{"formula": "amorphous Hf₀.₅₅Si₀.₂₄Al₀.₂₁O₀.₇₅₈N₀.₇₅₈", "xc": "ML-r²SCAN with HSE06's shift", "remark": "a learned potential made the glass; this method failed a lab check", "predicted Tauc bandgap E_g [eV]": 3.71}
{"formula": "TiB", "sg": "P6₃/mmc, No. 194", "xc": "ML-r2SCAN", "predicted VBM–CBM gap [eV]": 0.00}
{"formula": "Bi₂OS₂", "sg": "P4/nmm, No. 129", "case": "carriers: holes", "xc": "ML-HSE06 with spin-orbit coupling where it matters, averaged at 300 K, over all directions", "⟨m_h*⟩ (HSE06) [m₀]": 0.257}
{"formula": "Hf₁₅ReS₃₂", "sg": "Cm, No. 8", "xc": "ML-HSE06", "predicted VBM–CBM gap [eV]": 1.39}
{"formula": "Ho₂GeCl₂", "sg": "R-3m, No. 166", "case": "(0001) face", "xc": "ML-r²SCAN+rVV10", "remark": "4f levels left out", "VBM depth below vacuum [eV]": 4.44}
{"formula": "Na₂Cr₂HfS₆", "sg": "C2/m, No. 12", "xc": "ML-r²SCAN and r²SCAN+rVV10", "static relative permittivity": 13.0}
{"formula": "Mg4ZnTe5", "sg": "Cmc21", "case": "temperature: 300", "xc": "ML-r²SCAN+rVV10", "isotropic average of the lattice thermal conductivity tensor at 300 K without isotopic disorder (phonon Boltzmann equation, r2SCAN meta-GGA) [W/m-K]": 9.0}
{"formula": "Cu2AlBSe4", "sg": "I-4", "case": "Fe on Cu's site", "xc": "ML-r²SCAN with HSE06 band edges", "remark": "further charges may be stable", "donor level (+1/0) above E_v [eV]": 1.11}
{"formula": "Ru", "sg": "P6₃/mmc, No. 194", "case": "dilute Ca solute", "xc": "ML-r2SCAN", "ΔH_sol (elemental solute reference) [eV]": 2.90}
{"formula": "Li₂Si₂O₅", "sg": "Aem2, No. 39", "xc": "ML-HSE06", "predicted VBM–CBM gap [eV]": 7.08}
{"formula": "C₁₅H₇N₅Se", "sg": "P2₁, No. 4", "case": "(10-1) face", "xc": "ML-r2SCAN", "E_surf [J/m2]": 0.05}
{"formula": "HfGeN₂", "sg": "P4/mmm, No. 123", "case": "neutral N monovacancy, in the nitrogen-rich limit", "xc": "ML-r2SCAN", "ΔE_f [eV]": 1.03}
{"formula": "KNa₂GdAgI₇Cl₂", "sg": "Cm, No. 8", "xc": "ML-r²SCAN+rVV10", "effective mass of a hole (m*_h) [m₀]": 1.00}
{"formula": "ZrNi₂Sb₂", "sg": "I4/mmm, No. 139", "case": "Ni and Sb on each other's sites, charge: 0", "xc": "ML-r2SCAN", "site-exchange energy for two neighboring atoms [eV]": 2.57}
{"formula": "β-Al0.5In0.5GaO3/β-Al1.5In0.25Ga0.25O3 on β-Al0.75In0.5Ga0.75O3(010)", "xc": "an ML model of a dielectric-dependent hybrid + SOC", "remark": "this method failed a lab check", "ΔE_v (first layer relative to the second layer) [eV]": 0.38}
{"formula": "La₂MgGa₃", "sg": "Cm, No. 8", "xc": "ML-r2SCAN", "compression modulus [GPa]": 58}
{"formula": "amorphous Hf51Y30Al19 oxynitride with 13% N", "xc": "ML-r2SCAN", "remark": "a learned potential made the glass", "static dielectric constant": 18.4}
{"formula": "VWSn", "sg": "I4/mmm, No. 139", "xc": "ML-r2SCAN", "intrinsic resistivity at 300 K [uOhm cm]": 36.6}
{"formula": "Mg₂NbN₃", "sg": "Ccc2, No. 37", "case": "N monovacancy", "xc": "ML-HSE06", "remark": "further charges may be stable", "donor level (+1/0) above E_v [eV]": 2.83}
{"formula": "NaScSiO₄", "sg": "Pnma, No. 62", "case": "300 K", "xc": "ML-r2SCAN", "lattice contribution to thermal conductivity in the isotopically pure limit [W/m-K]": 6.2}
{"formula": "K₂Ca₁₄Be₁₄TeAs₁₄Se₇", "sg": "P2₁, No. 4", "xc": "ML-r2SCAN", "predicted VBM–CBM gap [eV]": 1.40}
{"formula": "amorphous 46.7HfO₂–19.8Al₂O₃–33.5SiO₂ (mol%)", "xc": "ML-r²SCAN with HSE06's shift", "remark": "a learned potential made the glass; this method failed a lab check", "predicted Tauc bandgap E_g [eV]": 5.93}
{"formula": "ScTl₂Sb", "sg": "P4/mmm, No. 123", "case": "(110) face", "xc": "ML-r²SCAN+rVV10", "E_surf [J/m2]": 0.56}
{"formula": "Pb(111) coating on SrF₂(111)", "xc": "ML-r²SCAN+rVV10 with HSE06 band edges", "Schottky barrier height for electrons [eV]": 3.40}
{"formula": "Cr16SiC4", "sg": "P-4m2", "xc": "ML-r2SCAN", "ΔH_f [eV/atom]": 0.06}
{"formula": "P4₂/nmc ZrO₂(100)/Pnma Ca₂GeO₄(010) stack", "xc": "ML-r²SCAN+rVV10 with HSE06 band edges", "ΔE_v (film relative to the substrate) [eV]": 0.19}
{"formula": "Sc(0001) coating on Ti-terminated TiB₂(0001)", "xc": "ML-r²SCAN+rVV10", "remark": "this method failed a lab check", "interfacial work of separation [J/m2]": 3.62}
{"formula": "U8NbMo2Tc", "sg": "Pmmm", "xc": "ML-r²SCAN+rVV10", "compression modulus [GPa]": 193}
{"formula": "Nb5Si3 on GaSb(001)", "xc": "ML-r²SCAN with HSE06 band edges", "remark": "this method failed a lab check", "Schottky barrier height for electrons [eV]": 0.45}
{"formula": "AlZn₁₁O₁₈", "sg": "P1, No. 1", "xc": "ML-r²SCAN+U", "conduction-band effective mass [m₀]": 6.1}
{"formula": "Zn₄Se₅", "sg": "C2, No. 5", "xc": "ML-r²SCAN+rVV10", "remark": "without LO-TO splitting", "top zone-centre optical mode [1/cm]": 233}
{"formula": "Y₃MoN₅", "sg": "Pbcn, No. 60", "case": "S replacing N", "xc": "ML-HSE06", "remark": "further charges may be stable", "donor level (+1/0) above E_v [eV]": 2.10}